1. NaNi4(AsO4)3 in I-42d: ML-r2SCAN shifted to the HSE06 gap direct absorption onset at α = 10 μm⁻¹ 5.48 eV
2. CsKBeF4 in P2_1/m, monoclinic: ML-r2SCAN shifted to the HSE06 gap direct absorption onset at α = 10 μm⁻¹ 10.10 eV